formula  symmetry  system  functional  remark  result
Ba2CaAl2P4  C2/m  P vacancy  ML-HSE06  further charges may be stable  (+/0) charge transition level above the VBM 1.00 eV
amorphous Nb0.58La0.34Hf0.08O2.12  -  -  ML-r²SCAN+rVV10  a learned potential made the glass  gravimetric density 5.55 g/cm³
trigonal Sc2P8Se3S14  P-3m1  -  ML-r²SCAN+rVV10  -  effective mass of holes 2.36 m₀
BaScO(AsO4)  C2/c  (31-1) surface  ML-r2SCAN  -  surface formation energy 0.75 J/m²
triclinic Cs2NpSi3Te6  P1  -  ML-r²SCAN+rVV10  -  average electron effective mass 8.4 m₀
amorphous Sn88Si12 oxide  -  -  ML-r²SCAN+rVV10  a learned potential made the glass  gravimetric density 6.05 g/cm³
Rh2TeO6  Pnnm  -  ML-r2SCAN  -  mean linear CTE at 300 K 4.9 ×10⁻⁶ K⁻¹
rhombohedral P  R-3m  isolated Cu solute atom  ML-r²SCAN+rVV10  -  impurity solution energy relative to its pure element 0.88 eV